## Im-3m Nb(100) on Pm-3m BaSnO3(110)
ML-r2SCAN+rVV10 results
remark: this method failed a lab check
work of separation: 3.16 J/m²

## AuZn(110) (Pm-3m) on Pb3O4(100) (Pbam)
ML-r2SCAN+rVV10 results
remark: this method failed a lab check
work of separation: 1.24 J/m²

## C2/m As2Te3(100) on Fm-3m Rb2Se(111)
ML-r2SCAN+rVV10 results
remark: this method failed a lab check
work of separation: 0.20 J/m²

## SnS2(0001) (P-3m1) on SnO(001) (P4/nmm)
ML-r2SCAN+rVV10 results
remark: this method failed a lab check
work of separation: 0.28 J/m²